Estimates from a network trained on simulations for known or invented materials (not calculations):

Crystal & Symmetry & Functional & Shear modulus [GPa] \\
\hline
Ba4Hf2NbIn2Au2 & Imm2 & ML-r2SCAN meta-GGA & 15.0 \\